* tetragonal YMnLiO4 in I-4, #82: ML-r²SCAN+U+rVV10 bulk modulus B 125 GPa
* monoclinic Bi2OSe2 in P21/c, #14: ML-r²SCAN+rVV10 bulk modulus B 40.7 GPa
* tetragonal ZnPt2Sc2 in P4/mbm, #127: ML-r²SCAN bulk modulus B 126 GPa
* Y3Ni2ZnIr3 in P-62m: ML-r²SCAN bulk modulus B 144 GPa